Estimated by a model fitted to DFT

| Formula | Space group | Case | Functional | Result |
|---|---|---|---|---|
| hexagonal La2O3 | - | La interstitial beside Se at an O site | estimated HSE06 | binding energy associated with Se_O(-1) + La_i(-1) → Se_O–La_i(-2) 0.67 eV |
| 2H-MoS2 | P63/mmc | In_Mo-Sc_Mo pair | ML-predicted HSE06 | charge-conserving binding energy for In_Mo(-1) + Sc_Mo(-1) → In_Mo–Sc_Mo(-2) -0.32 eV |
| alpha-quartz SiO2 | - | Cu interstitial adjacent to one C atom in an interstitial position | estimated HSE06 | binding energy of the neutral pair 3.89 eV |
| bixbyite Sc2O3 | - | Ta in interstitial configuration in the +5 charge state | ML-predicted HSE06 | migration enthalpy 2.29 eV |